Estimates, from a fitted model

Columns: ML-estimated polycrystalline Young's modulus [gigapascals]; ML-estimated enthalpy of formation [eV/atom]; ML-estimated θ_D [K]; ML-estimated bulk modulus B [GPa]
Nd2TaFe17Pd3, 152 -0.11 329 130
YGa2C2 (space group #127), 209 -0.33 476 121
Fe23C6, 180 0.05 400 170
Ho2Te2O7, 104 -2.47 313 88
YHo2NbO7, 203 -3.67 463 146
HfNbRuZrVC5, 382 -0.63 581 263
Ni11Ge19, 134 -0.23 334 132
LaNi4Sb12, 121 -0.32 271 86
Ca2AlNi9, 159 -0.25 409 128
MgO12Re2Sr4, 157 -2.64 395 114
SiRh5 (space group #155), 269 -0.33 384 256
Li0.95Rh0.05, 12.0 -0.02 300 15.1
Yb2Gd2In2Si6S21, 57 -1.30 278 49.7
Ba2GdCu2NbO8, 180 -2.66 395 114
Y4Zn5Ge6 (space group Cmc21), 129 -0.62 349 83
Sn3Si, 69 0.02 248 55
Al0.97Ca0.03CrO3, 353 -2.91 825 243
Ba3PN, 42.5 -0.96 176 34.7
Pt0.9Co0.1In4, 81 -0.30 196 72
Co1.71MnGa1.29, 192 -0.26 394 146
Sc1.13Yb0.87Si2O7, 201 -3.51 570 158
Fe1.0801Mg0.0109Sc1.908O4, 161 -3.12 547 166
Be2Ge (space group #225), 207 -0.09 702 101
Nb2.3Co0.7, 225 -0.08 381 202